Quick answer: Ba5In4P5 has a room-temperature ML-estimated Debye temperature of 234 K.

A: RbZn2NF2 has an ML-estimated bulk modulus K of 110 GPa.

DyTlGe6S8 is characterized by a room-temperature ML-estimated band gap of 1.46 eV.

Ta0.57La0.43C (Fm-3m, #225) | ML-estimated lattice parameter | 5.34 Å

The accepted ML-estimated polycrystalline Young's modulus of Li0.344TiO0.516N0.1 is 142 gigapascals.

Nominal ML-estimated Debye temperature Θ_D of Mo5InB2 (I4/mcm, #140): 440 K

CeNb3O9 -> ML-estimated highest phonon frequency: 848 cm⁻¹

Hf0.0089Ti0.1693Ni0.8726Al0.9492 (Pm-3m, #221)'s ML-estimated a lattice parameter is 3.347 Å.